Ba5Ga2SnC6N15 (Pmna) was studied in ML-DD-r²SCANH with spin-orbit coupling, where its lowest direct band-to-band transition energy minus band gap in DD-r2SCANH equals 0.051 eV.
Ca3Sc2Ge4O14 (C2) was studied in ML-DD-r²SCANH with spin-orbit coupling, where its lowest direct band-to-band transition energy minus band gap in DD-r2SCANH equals 0.014 eV.